Values estimated by a neural network

an ML model of a dielectric-dependent hybrid+SOC run on junction between SrHfₓSn₁₋ₓO₃ (x = 0.5) and LaAlₓIn₁₋ₓO₃ (x = 0.75) grown on SrHfO₃(001) (remark: this method failed a lab check) finished: hole barrier from the first layer into the second layer = -0.65 eV
ML-r2SCAN run on MgMoRu₂ in Fm3̄m, (100)-oriented surface finished: E_vac − E_F = 3.68 eV
ML-r2SCAN run on BaSi on InP(001) finished: specific interface energy γ_i = -0.61 J m⁻²
ML-r2SCAN+U run on CoO₅ScZr in P2₁/c, (001)-oriented surface finished: ionization potential (IP) = 6.29 eV